In7MgY2 (P-4m2) by ML-DFT-r2SCAN → interband ε2 (1.5 eV) 34.9